Properties predicted by machine learning for materials that may not exist (not first-principles results):

ML-r2SCAN with HSE06 band edges predicts that niobium on the uranium site in tetragonal ULi₄O₅ in #87 (remark: further charges may be stable) has a (0/-) level relative to the valence band maximum of 1.1 eV.
ML-DFT (r2SCAN) predicts that In2MnSc3S8 in R-3m (remark: without LO-TO splitting) has a top zone-centre optical mode of 348 cm^-1.
ML-DFT (r2SCAN) predicts that triclinic Au₂₁Ga₁₂Sn₂Pd in #2 has a modulus of rigidity (G) of 22 GPa.
ML-DFT (r2SCAN) gives the (023) surface of Y3Mg2Co3 in Cmcm a vacuum work function of 3.2 eV.
ML-r2SCAN+U predicts that Ba and Fe on each other's sites in orthorhombic CrFeBa₂O₅ in #26 (charge: 0) has a formation energy of a pair of neighbouring anti-site defects of 4.1 eV.
ML-hybrid DFT (HSE06) gives cubic Si₃Ta₄O₁₆ in #217 a predicted energy band gap of 5.3 eV.
ML-DFT (r2SCAN) predicts that the (120) surface of Ca2Ga5Ge3 in Ibam has a γ_surf of 0.5 J/m².
ML-r2SCAN+rVV10 with HSE06 band edges gives Zn(0001)/SrHfO₃(001) (orthorhombic perovskite structure) an electron Schottky barrier of 2.0 eV.
ML-hybrid DFT (HSE06) gives Tl2GeTe2S in C2/m a predicted energy band gap of 1.0 eV.
ML-DFT (PBEsol) predicts that trigonal In₄Ca₂Na₁₀Cs₅ in #162 has a modulus of rigidity (G) of 3.8 GPa.
an ML model of the study of adsorption in HSE06+D4 (starting from r2SCAN's structures) predicts that the hexagonal FeMnGe₂(0001) surface in #191 has an E_ads of OH (HSE06+D4) of -0.6 eV.
ML-r2SCAN+rVV10 with HSE06 band edges gives monolayer PtTe2 on PtTe (remark: this method failed a lab check) an electron Schottky barrier of 0.8 eV.